Estimates for ideal, clean interfaces

crystal & theory & remark & work of separation [J/m²] \\
\hline
zirconium monotelluride (11$\bar{2}$0) [P$\bar{6}$m2] grown on tungsten mononitride (0001) [P$\bar{6}$m2] & ML-estimated r²SCAN+rVV10 & - & 3.33 \\
YRh$_{2}$(100) [Fd$\bar{3}$m] grown on sodium telluride (110) [Fm$\bar{3}$m] & ML-estimated r²SCAN+rVV10 & this method failed a lab check: work of separation & 1.15 \\
Fm-3m Cu(100) on I-43d Y2C3(100) & ML-estimated r²SCAN+rVV10 & - & 2.08 \\
Pm-3m LaPd3(110) on I-42d ZnSnAs2(110) & ML-estimated r²SCAN+rVV10 & this method failed a lab check: work of separation & 2.23 \\
Pmmn Ag3Sn(001) on P42/ncm AuI(001) & ML-estimated r²SCAN+rVV10 & this method failed a lab check: work of separation & 0.33 \\
titanium nitride (001) on top of yttrium tantalate ($\bar{1}$11) & ML-estimated r²SCAN+rVV10 & this method failed a lab check: a work of adhesion's change between two substrates & 1.14 \\
Co$_{2}$MnSi(110) [Fm$\bar{3}$m] grown on titanium monoxide (20$\bar{1}$) [C2/m] & ML-estimated r²SCAN+rVV10 & - & 2.9 \\
tantalum diboride (0001) [P6/mmm] grown on neodymium(0001) [P6$_{3}$/mmc] & ML-estimated r²SCAN+rVV10 & - & 4.18 \\